Task: estimate the ML-r2SCAN result for (Nb₂O₅)₀.₆₄₆(In₂O₃)₀.₁₂₄(MgO)₀.₂₃ glass (remark: a learned potential made the glass).
Answer: static dielectric constant 20.8